At the ML-r2SCAN level, melt-quenched amorphous AlGeLuOx (Al:Ge:Lu = 46:38:16) (remark: a learned potential made the glass) shows an estimated gap with tail states of 3.80 eV.